Machine-learning estimates, not calculations

Ir(100) [Fm-3m] on ZnGa2O4(100) [Fd-3m] was studied in ML-r2SCAN+rVV10 (remark: this method failed a lab check: work of separation), where its work of separation equals 2.4 J/m².
Within ML-r2SCAN+rVV10, SnO2(110) [P4_2/mnm] on SiGe(110) [F-43m] is found to have a work of separation of 2.2 J/m².
Within ML-r2SCAN+rVV10, PdGe(101) [Pnma] on Ni3Sn4(100) [C2/m] is found to have a work of separation of 2.5 J/m².
Within ML-r2SCAN+rVV10, SnWO4(010) [Pnna] on BiGaO3(001) [Pcca] is found to have a work of separation of 0.6 J/m².
Within ML-r2SCAN+rVV10, I41/amd Mo2N(001) on Pm-3n V3Ge(100) is found to have a work of separation of 3.9 J/m².
Within ML-r2SCAN+rVV10, I4/mcm Zr2Ni(211) on Pm-3m TbMg(100) is found to have a work of separation of 2.8 J/m².
MgPSe3(0001) [R-3] on BaS(100) [Fm-3m] was studied in ML-r2SCAN+rVV10, where its work of separation equals 0.3 J/m².
Within ML-r2SCAN+rVV10, Pbcm CaNb2O4(100) on Pbam PbZrO3(001) is found to have a work of separation of 1.3 J/m².
Within ML-r2SCAN+rVV10, Nb3Se4(10-10) [P6_3/m] on HfO2(110) [Pca2_1] (remark: this method failed a lab check: work of separation) is found to have a work of separation of 1.7 J/m².
the TiAl(101)–W2C(101) (ζ-Fe2N type) interface was studied in ML-r2SCAN+rVV10 (remark: this method has passed no lab check, and failed one on pairs that react), where its work of separation equals 4.4 J/m².
the Co(0001)–N-ended TaN(10−12) (tungsten carbide structure) interface was studied in ML-r2SCAN+rVV10 (remark: this method has passed no lab check, and failed one on pairs that react), where its work of separation equals 2.8 J/m².
CsPbBr3(100) [Pm-3m] on CsPbCl3(110) [Pm-3m] was studied in ML-r2SCAN+rVV10, where its work of separation equals 0.3 J/m².